Machine-learning estimates.

Ti₃PbO (titanium lead oxide) (Cmcm, orthorhombic) by ML-r²SCAN → lowest bare plasma energy over all polarisations 2.13 eV
Pm₃Ir₄Ag intermetallic (R3̄m, rhombohedral) by ML-r²SCAN → lowest bare plasma energy over all polarisations 3.46 eV
Ru₂InGa₄ intermetallic (I4/mmm, tetragonal) by ML-r²SCAN → lowest bare plasma energy over all polarisations 4.24 eV
Sn₃PdPtRh intermetallic (P3̄m1, trigonal) by ML-r²SCAN → lowest bare plasma energy over all polarisations 4.92 eV
Sr₃InTi₂O₉ (strontium indium titanium oxide) (P3̄m1, trigonal) by ML-r²SCAN → lowest bare plasma energy over all polarisations 1.30 eV
Ca₂Ni₅Ga₄ intermetallic (Fmmm, orthorhombic) by ML-r²SCAN → lowest bare plasma energy over all polarisations 2.39 eV
Zr5YC4 (C2/m) by ML-r²SCAN → lowest bare plasma energy over all polarisations 1.85 eV
IrPdMn₆ intermetallic (Pmm2, orthorhombic) by ML-r²SCAN → lowest bare plasma energy over all polarisations 2.19 eV
Pd₆PtCu₂ intermetallic (P4₂/mnm, tetragonal) by ML-r²SCAN → lowest bare plasma energy over all polarisations 4.31 eV
Sr₅CaMg intermetallic (P4/mmm, tetragonal) by ML-r²SCAN → lowest bare plasma energy over all polarisations 2.26 eV
ordered CuGa₀.₅Al₀.₅ (R3m, rhombohedral) by ML-r²SCAN → lowest bare plasma energy over all polarisations 6.89 eV
LaCoCuSn2 (I-4m2) by ML-r²SCAN → lowest bare plasma energy over all polarisations 3.33 eV
La2CuZr (P4/mmm) by ML-r²SCAN → lowest bare plasma energy over all polarisations 3.28 eV
LaOsGe₃ (lanthanum osmium germanide) (I4mm, tetragonal) by ML-r2SCAN+rVV10 → lowest bare plasma energy over all polarisations 3.51 eV
Ti₅Pt₆Zn intermetallic (Immm, orthorhombic) by ML-r²SCAN → lowest bare plasma energy over all polarisations 2.45 eV
LaPt₅P₃ (lanthanum platinum phosphide) (Cmcm, orthorhombic) by ML-r²SCAN → lowest bare plasma energy over all polarisations 2.25 eV
Pt₃ZnGa intermetallic (Cmcm, orthorhombic) by ML-r²SCAN → lowest bare plasma energy over all polarisations 5.46 eV
Mg₂Pd₂B (magnesium palladium boride) (Immm, orthorhombic) by ML-r²SCAN → lowest bare plasma energy over all polarisations 4.40 eV
GdZn₃Ga₃ intermetallic (P2₁/m, monoclinic) by ML-r²SCAN → lowest bare plasma energy over all polarisations 3.06 eV
SrPd₃In₂ intermetallic (P6₃/mmc, hexagonal) by ML-r²SCAN → lowest bare plasma energy over all polarisations 3.94 eV
CoRh₂IrAl₄ intermetallic (R3̄m, rhombohedral) by ML-r²SCAN → lowest bare plasma energy over all polarisations 3.74 eV
CuAg₆Ge₂Au₂₄ (Cm, monoclinic) by ML-r²SCAN → lowest bare plasma energy over all polarisations 5.12 eV
Cu₆AlSb (copper aluminum antimonide) (P4/mmm, tetragonal) by ML-r²SCAN → lowest bare plasma energy over all polarisations 6.52 eV
ThNiAl (P-62m) by ML-r²SCAN → lowest bare plasma energy over all polarisations 2.23 eV
CaLaRh intermetallic (P3m1, trigonal) by ML-r²SCAN → lowest bare plasma energy over all polarisations 2.32 eV
Y₂Ti₂NiPdPt₆ (Cmcm, orthorhombic) by ML-r²SCAN → lowest bare plasma energy over all polarisations 2.33 eV
CuPtScB (copper platinum scandium boride) (R3m, rhombohedral) by ML-r²SCAN → lowest bare plasma energy over all polarisations 3.60 eV
Pt₃AuGa₂ intermetallic (P4/mmm, tetragonal) by ML-r²SCAN → lowest bare plasma energy over all polarisations 6.10 eV
PdRhIn intermetallic (I4mm, tetragonal) by ML-r²SCAN → lowest bare plasma energy over all polarisations 5.16 eV
MgZr₃Ga₁₂Rh₂ intermetallic (P2₁/m, monoclinic) by ML-r²SCAN → lowest bare plasma energy over all polarisations 2.44 eV
YbYAgHg₂Au₂ (P4/nmm, tetragonal) by ML-r²SCAN → lowest bare plasma energy over all polarisations 4.22 eV
Sc₆AlSi₁₀Bi₇ (C2/c, monoclinic) by ML-r2SCAN+rVV10 → lowest bare plasma energy over all polarisations 2.34 eV